Ni(111) on TiO2-ended SrTiO3(001) (cubic perovskite structure) by ML-r2SCAN+rVV10 with HSE06 band edges => electron barrier 0.40 eV